Approximate values: calculated results with some random noise added.

Here the metastable transition level below conduction band (+2/+1) for N on O's site next to Si on Ge's site in rutile GeO2 (P42/mnm) is given by approximate HSE as 2.9 eV.
Approximate PBE0 transition level above valence band (-1/-3) for the complex formed by a nitrogen interstitial defect and a sulfur-on-oxygen substitution in monoclinic HfO2 (remark: S_O–N_i(-1) can rearrange into a lower defect; S_O–N_i(-3) may not be converged; S_O–N_i can rearrange into a lower defect; a level of S_O–N_i may be missing): 3.3 eV.
With exchange and correlation described by approximate HSE, the transition level above valence band (0/-2) for the complex formed by an yttrium-on-germanium substitution and a fluorine-on-oxygen substitution in alpha-quartz GeO2 is about 4.56 eV.
The approximate r²SCAN result for the upper bound on the migration barrier (within the (1 0 0) plane) of carbon interstitial migration in monoclinic HfO2 (q = +4) is about 1.30 eV.
Going by approximate r2SCAN (Ansatz, on VASP's structure, k points: 4), the shift of the electron barrier for the boron dopant replacing silicon at site 1 of atomic plane 2 (coordinated by 4 Si) at the interface between silicon and amorphous Ti0.50Si0.50, sample 14 should be 0.14 eV.
As for a Σ7(123) grain boundary in Mo, second form, with C in hole 1 and C for its tight atom, the segregation energy per defect with approximate r2SCAN (VASP, on a learned potential's structure, cutoff ev: 450, grain ang: 13, mesh ang: 32, relaxed ang: 9, semicore: True) comes out at about -1.70 eV.
For reference, the approximate r2SCAN+rVV10 with HSE06 band edges hole barrier from the lower sheet into the upper for monolayer BN stacked on monolayer LaOBr (remark: this method failed a lab check: barrier for holes) is -1.3 eV.
If you need the vacancy formation energy for migration of the Al_Cu–V_Cu pair in Cu, approximate r²SCAN gives 1.03 eV.
Entry for Si on Ge's site next to Y on Ge's site in α-quartz GeO2 (P3121) (remark: Si_Ge–Y_Ge can rearrange into a lower defect; the host may rearrange around Si_Ge–Y_Ge(+1); Y_Ge can rearrange into a lower defect; the host may rearrange around Y_Ge(+1)): approximate PBE0 binding energy (positive if they attract) (Si_Ge(0) + Y_Ge(+1) → Si_Ge–Y_Ge(+1)) = about 0.04 eV.
The approximate HSE binding energy (positive if they attract) (between neutral defects) for the complex formed by a sodium-on-magnesium substitution and a boron-on-magnesium substitution in MgO is 6.54 eV.
For a system consisting of I-42m Cu2ZnSiTe4(110) deposited on Fddd Ag2SeO4(011), the approximate r2SCAN+rVV10 work of separation is about 0.76 J/m².
The table lists the approximate r²SCAN energy relative to the main interface site (in place of Ge, in the second atomic layer of Ge) for In in place of Ge at the interface of GaAs on Ge(110) (1.46×10¹⁴ per cm²) as about 0.11 eV.
The predicted hole barrier for the Mg5Ga2/AlN(0001) interface (remark: this method failed its lab check), using approximate r2SCAN with HSE06 band edges, is 3.1 eV.
Modelling Br in an interfacial interstitial site of the Si-on-Si0.75Ge0.25(001) heterostructure (impurity sheet density 1.66×10¹⁴ cm⁻²) (remark: the alloy is an ordered stand-in) with approximate r²SCAN, one finds that the segregation energy (from the interior of Si) is about -0.1 eV.
Turning to InPSb (Sb content 56.25%)/InAlSb (In content 43.75%) on a (001) InAs0.5625Sb0.4375 substrate, the approximate HSE06 + spin-orbit coupling hole barrier from the first layer into the second amounts to -0.01 eV.
